Values estimated by a neural network for possibly hypothetical materials:

## CaF2 (110) with a Pt (001) overlayer
ML-r2SCAN+rVV10 with HSE06 band edges results
n-type Schottky barrier: 5.38 eV

## ZnSn3O6 in Ia-3
ML-DFT (r2SCAN) results
estimated bandgap energy: 0.00 eV

## glassy Ge0.51Al0.49Ox
an ML model of a learned potential results
mass density ρm: 3.30 g/cm^3

## BaAuIn2 in Cmcm
ML-PBEsol + SOC results
electrical resistivity at 300 K: 38.5 uOhm cm

## amorphous Si0.9Ta0.1O1.25N0.53 on monolayer WSe2
ML-r2SCAN with hybrid band edges results
remark: a learned potential made the glass; this method failed a lab check
CBM of Si0.9Ta0.1O1.25N0.53 relative to WSe2: 1.38 eV

## glassy Zr0.43Bi0.41Hf0.16Ox
ML-DFT (r2SCAN) results
remark: a learned potential made the glass
static dielectric constant: 24.7

## Cu2MgSiSe4 in Pnma, Cu_Mg defect, at the defect's most favorable μ limit
ML-r2SCAN with HSE06 band edges results
remark: further charges may be stable
formation energy with the Fermi level at midgap: -0.22 eV

## WNiRu in Ama2
ML-DFT (r2SCAN) results
estimated bandgap energy: 0.00 eV

## La13Au2 in P-1
ML-DFT (r2SCAN) results
bulk modulus B: 26.8 GPa

## KNbInIO8 in I4_1/a
ML-DFT (r2SCAN) results
remark: without LO-TO splitting
highest-frequency Γ mode without LO–TO splitting: 850 cm-1

## glassy Hf0.63Y0.33Ti0.04Ox
ML-DFT (r2SCAN) results
remark: a learned potential made the glass
static dielectric constant: 19.7

## Al0.1875Ga0.8125As0.8125P0.1875/Al0.0625Ga0.9375As0.75P0.25, strained to In0.25Al0.75As (001)
ML-HSE06 + SOC results
remark: this method failed a lab check
VBM of Al0.1875Ga0.8125As0.8125P0.1875 relative to Al0.0625Ga0.9375As0.75P0.25: -0.06 eV

## CaMgSiO4 in P6_3
ML-hybrid DFT (HSE06) results
high-frequency dielectric constant: 2.63

## Ba3Ac4Po8 in P-1
ML-r2SCAN+rVV10 results
modulus of rigidity: 16.8 GPa

## MoSi2 contact on β-Ga2O3 (001)
ML-r2SCAN with HSE06 band edges results
remark: this method failed a lab check
n-type Schottky barrier: 0.41 eV

## tetragonal BaTiO3 (100)/SrBaSi (001) [Pnma] interface
ML-r2SCAN+rVV10 with HSE06 band edges results
VBM of BaTiO3 relative to SrBaSi: -3.14 eV

## HfIr3 on c-BN(110)
ML-DFT (r2SCAN) results
γ_int: 3.71 J/m²

## rhombohedral Bi2Se3 (0001)/monoclinic Cu2GeSe3 (010)
ML-r2SCAN+rVV10 results
remark: this method failed a lab check
ideal work of separation: 0.24 J/m²

## BaMnSTe in P21/m
ML-r2SCAN and HSE06 results
static relative permittivity: 10.7

## VN contact on 4H-SiC (000-1)
ML-DFT (r2SCAN) results
γ_int: 0.47 J/m²

## TiTaB4 in P6/mmm
ML-DFT (r2SCAN) results
estimated bandgap energy: 0.00 eV

## glassy hafnium titanium aluminum oxynitride (Hf0.72Ti0.17Al0.11O0.778N0.778)
ML-r2SCAN+rVV10 results
remark: a learned potential made the glass
formation energy: -2.61 eV/atom

## P4/nmm SrTiN2(001) on Pa-3 ZnSe2(110)
ML-r2SCAN+rVV10 results
remark: this method failed a lab check
ideal work of separation: 0.66 J/m²

## Sr8SiBi2Te3 in Pc
ML-r2SCAN+rVV10 results
effective mass of holes: 1.23 m_e

## C4H8Br4Si in P-421c
ML-r2SCAN+rVV10 results
effective mass of holes: 7.4 m_e

## Lu2W3O12 in C2/c
ML-DFT (r2SCAN) results
effective mass of electrons: 3.2 m_e

## tetragonal ZrH2 (112)/hexagonal MoSe2 (0001) interface
ML-r2SCAN+rVV10 with HSE06 band edges results
remark: this method failed a lab check
n-type Schottky barrier: 0.37 eV

## BiP29N50 in Amm2, (140) surface
ML-DFT (r2SCAN) results
γ_surf: 1.57 J/m²

## InAsSe in Pbam
ML-r2SCAN+rVV10 results
modulus of rigidity: 13.6 GPa

## cubic ZnS (110)/tetragonal BiOF (001) interface
ML-r2SCAN+rVV10 with HSE06 band edges results
VBM of ZnS relative to BiOF: 2.01 eV

## C4H6ClTlN10 in C2/m, (31-1) face, from the bulk band edges
ML-r2SCAN+rVV10 results
ionization potential: 6.37 eV

## glassy TaBiTiOx (Ta:Bi:Ti = 77:12:11)
ML-r2SCAN with HSE06's shift results
remark: a learned potential made the glass; this method failed a lab check
estimated Tauc-plot optical bandgap: 4.37 eV